# Predictions of a model fitted to DFT

compound & symmetry & theory & predicted VBM–CBM gap [eV] \\
\hline
Sc3SiTe2 & I4/mmm, #139 & ML-DFT-r2SCAN & 0.00 \\